# A fitted model's guesses (not simulated directly)

Within ML-DFT (r2SCAN), a neutral K vacancy in KLiOsO4·H2O (Pbca) (K-rich) is found to have a defect formation energy of 4.3 eV. Within ML-hybrid DFT (HSE06), CdS2 (Pa-3) is found to have a predicted bandgap of 2.2 eV. Within ML-DFT (r2SCAN), the neutral V(Sm) defect in SmLiSi (P4/nmm) (μ_Sm at the Sm-rich limit) is found to have a defect formation energy of 4.1 eV. The neutral V(Mg) defect in Mg3Sn (Fm-3m) (μ_Mg at the Mg-rich limit) was studied in ML-DFT (r2SCAN), where its defect formation energy equals -0.3 eV. Within ML-r²SCAN with HSE06's shift, amorphous hafnium zirconium titanium oxide (Zr/(Hf+Zr+Ti) = 0.21, Ti/(Hf+Zr+Ti) = 0.05) (remark: a learned potential made the glass; this method failed a lab check) is found to have a predicted Tauc bandgap Eg of 4.7 eV. Within ML-DFT (r2SCAN), PtBiSbO6 (P312) (300 K) is found to have a lattice thermal conductivity without isotope scattering of 8 W/m-K. The (100) face of Al2Ca2S5 (Pbca) was studied in ML-DFT (r2SCAN), where its E_vac − E_VBM equals 5.8 eV. ZrMg2O4 (P4_122) was studied in ML-r²SCAN+U, where its predicted bandgap equals 5.2 eV. Within ML-r²SCAN+rVV10, the cubic NdCd(100)/orthorhombic NiSb2(010) interface (remark: this method failed a lab check) is found to have a work of separation of 2.6 J/m2. V(110) in contact with Ta-terminated Ta2N(0001) was studied in ML-r²SCAN+rVV10 (remark: this method failed a lab check), where its work of separation equals 5.7 J/m2. Within ML-r²SCAN+rVV10, Ag–Hf–As glass (62 at.% Ag, 25 at.% Hf and 13 at.% As) (remark: a learned potential made the glass) is found to have a Young's modulus of 71 GPa. Within ML-DFT (r2SCAN), the (113) surface of Ag3As2Se4 (C2/c) is found to have a work function Φ of 5.2 eV. P-43m Cu3VSe4(110) on Pm-3m SrTiO3(110) was studied in ML-r²SCAN+rVV10 with HSE06 band edges, where its valence-band edge of Cu3VSe4 above that of SrTiO3 equals 2.2 eV. Within ML-r²SCANh, CuNb3SnAs4Te (P1) is found to have an E_form of -0.5 eV/atom. The neutral V(N) defect in Y3AcN4 (Pmn2_1) (μ_N at the N-rich limit) was studied in ML-DFT (r2SCAN), where its defect formation energy equals 3.3 eV. Within ML-DFT (r2SCAN), Sr4Pd2Ga3 (C2/m) is found to have a Drude plasma frequency of 3.0 eV.